Machine-learning estimates, not calculations

* β-Ga2O3, B atom occupying a Ga site paired with a C_O substitution: ML-predicted HSE06 energy lowering upon pairing, B_Ga(0) + C_O(-1) → B_Ga–C_O(-1) 0.24 eV
* α-Al2O3, Fe substituting for Al in the first coordination shell of Se on the O sublattice: ML-HSE06 (remark: shallow levels aren't counted) transition level above valence band (-1/-2) 7.32 eV
* HfZrO4 (Pc), nearest-neighbour pair of substitutional Al on the Zr site and one In atom in place of a host Hf atom, an ordered alloy: estimated HSE06 neutral binding energy 1.2 eV
* 4H-SiC (P63mc), nearest-neighbor pair of Bi in place of one C atom and substitutional Be on the Si sublattice: ML-HSE06 binding energy (positive if they attract) (Be_Si(0) + Bi_C(+2) → Be_Si–Bi_C(+2)) 3.04 eV
* romarchite (SnO), interstitial Li as a nearest neighbour of the Sn vacancy: ML-estimated HSE06 equilibrium binding energy at the conduction band's bottom 1.48 eV
* rutile TiO2, Ti on O's site next to interstitial K: ML-estimated HSE06 (remark: shallow levels aren't counted) position of the +7/+5 level above the VBM 1.82 eV
* zinc-blende GaAs, Mg substituting for Ga next to Y replacing a Ga atom: ML-predicted HSE06 binding energy of the -1 complex -0.01 eV
* C (Fd-3m), Ge on the C site next to La replacing a C atom: surrogate HSE06 binding energy with pair and constituents neutral 0.08 eV
* Cu2O (Pn-3m), N_i(-1), cuprite: ML-predicted HSE06 energy barrier for diffusion (excluding formation) 1.11 eV
* β-Si3N4, Hf_Si substitution next to a vacancy on the N site: ML-predicted HSE06 binding energy (positive if they attract) (Fermi level at mid-gap) 1.92 eV
* monoclinic ZrO2 (P21/c), complex of As at a Zr site and Si in place of one Zr atom: ML-predicted HSE06 binding energy (positive if they attract) (Fermi level at the conduction band's bottom) -0.15 eV
* wurtzite GaN (P63mc), Ga interstitial next to one C atom in place of a host Ga atom: ML-estimated HSE06 (remark: shallow levels aren't counted) +2/+1 level, VBM-referenced 2.48 eV
* crystalline InGaZnO4, with Ga and Zn ordered in rows, nearest-neighbor pair of O in place of one In atom and substitutional Al on the Zn sublattice: ML-HSE06 (remark: shallow levels aren't counted) ε(+2/+1) above the valence band maximum 1.62 eV
* tetragonal rutile SnO2, S_O-Si_Sn complex: ML-estimated HSE06 energy gain upon S_O(+6) + Si_Sn(0) → S_O–Si_Sn(+6) 1.81 eV
* diamond cubic Si (Fd-3m), first-neighbour pair formed by the Li interstitial and an interstitial H atom: surrogate HSE06 (remark: shallow levels aren't counted) charge transition level (+2/0) below the conduction band minimum 1.05 eV
* fluorite CaF2, Au on interstitial sites [+1]: surrogate r2SCAN migration barrier 1.22 eV